Predictions of a model fitted to DFT for real and hypothetical materials.

crystal, theory, remark, result
"non-crystalline Al–Ga–Zn–O (24.3 at.% Al, 13.4 at.% Ga, 2.8 at.% Zn and 59.4 at.% O)", ML-r2SCAN, a learned potential made the glass, static dielectric constant 9.7
"iron-cobalt-tantalum-boron metallic glass (28 at.% Fe, 28 at.% Co, 15 at.% Ta and 29 at.% B)", ML-r2SCAN, a learned potential made the glass, formation energy -0.08 eV/atom